Crystal  Space group  Case  Method  Remark  Result
KMgF3(110) (cubic perovskite structure)–Ag(001) interface  -  -  ML-r2SCAN+rVV10 with HSE06 band edges  -  n-type SBH 3.33 eV
Ta2Al4C5  R-3m  Ta_i diffusion, path: the easiest  ML-r2SCAN on a learned potential's paths  -  migration barrier 1.79 eV
PTO  P4mm  terbium dopant on a lead site  ML-r2SCAN with HSE06 band edges  further charges may be stable; 4f levels left out  (+/0) charge transition level above the VBM 2.77 eV
Gd2GeWO8  I-4  -  ML-r²SCAN  -  predicted band-gap energy 3.49 eV
amorphous Ge7Se36S57  -  -  ML-r2SCAN+rVV10  a learned potential made the glass  Young modulus 10.6 GPa
Ba2SrBi2  P-3m1  vacancy-mediated bismuth self-diffusion, ion charge: -3, path: the easiest  ML-r2SCAN+rVV10 on a learned potential's paths  -  migration barrier 1.42 eV
amorphous 51.9HfO2·35.7TiO2·8.1Nb2O5·4.3BaO  -  -  ML-r²SCAN  a learned potential made the glass  low-frequency dielectric constant 21.9
BeGa6Hg2Te9Se3  P-1  -  ML-r2SCAN+rVV10  -  effective mass of electrons 0.213 mₑ
NiCoSb  F-43m  Ni_Sb–Sb_Ni double antisite, charge: 0  ML-r²SCAN  -  energy cost of swapping two nearby atoms 2.90 eV
Sr2BeSi2O7  P42/mnm  native oxygen interstitial  ML-HSE  further charges may be stable  (0/-) charge transition level above the VBM 3.04 eV
PtMg2S4O16(100) surface  P-1  -  ML-r2SCAN+rVV10  -  surface energy 0.45 J m-2
F-43m CdS(110) on P-4m2 FeYAs2(100) [zincblende (110)]  -  -  ML-r2SCAN+rVV10 with HSE06 band edges  -  valence band step from FeYAs2 to CdS -1.40 eV
P42/mnm MgSb2O6(101)/C2221 BaNb2O6(021) heterostructure, coincidence cell 3  -  -  ML-r2SCAN+rVV10 with HSE06 band edges  -  valence band step from BaNb2O6 to MgSb2O6 0.01 eV
CaCuO3  P63cm  -  ML-r2SCAN+U  -  predicted band-gap energy 0.18 eV
LaMn4GeP2  P4/nmm  neutral lanthanum vacancy defect, μ_La at the La-rich limit  ML-r²SCAN  -  defect formation enthalpy ΔH_f 3.88 eV
Hf2TaGa4Ir4Ru  P-3m1  -  ML-r2SCAN+rVV10  -  Drude plasma energy ħΩ_p 3.57 eV
HgBeTe2  I-42d  -  ML-HSE06 with spin-orbit coupling where it matters, averaged at 300 K, over all directions  -  HSE06 mean hole effective mass m_h* 0.42 mₑ
Fm-3m Na2S(111)/Fm-3m SrO(100)  -  -  ML-r2SCAN+rVV10  this method failed a lab check  work per unit area to separate the interface into two free surfaces 0.42 J m-2
amorphous B3C97 (density 2.987 g/cm³)  -  -  ML-r2SCAN+rVV10  a learned potential made the glass  E_form 0.57 eV/atom
potassium barium phosphate  P21  -  ML-r²SCAN  without LO-TO splitting  maximum zone-center phonon frequency (no LO-TO splitting) 1053 cm-1
crystalline TcW on amorphous ZrO2  -  -  ML-r²SCAN  a learned potential made the glass; this method failed a lab check  Φ_m,eff 4.09 eV
AlZn3SiNi2Ag  C2/m  -  ML-r²SCAN  -  rigidity modulus 48.8 GPa
selenium in molybdenum at 500 K  -  -  ML-r²SCAN  -  free energy of solute segregation to grain boundaries -1.50 eV
P63/mmc Ru(0001)/R-3m Bi2Te3(0001)  -  -  ML-r2SCAN+rVV10  this method failed a lab check  work per unit area to separate the interface into two free surfaces 1.72 J m-2